## Pnma Cd2GeAs4(100) on Pca21 CoAsS(010)
ML-r²SCAN+rVV10 results
remark: this method failed a lab check
work of separation: 0.9 J/m²